Estimated by a model fitted to DFT

{"compound": "Ge", "space_group": "Fd-3m", "system": "Si migration by the vacancy mechanism, diamond-cubic, on Ge's site, paired with a vacancy of Ge, charge -1", "method": "ML-HSE06", "migration barrier [eV]": 1.04}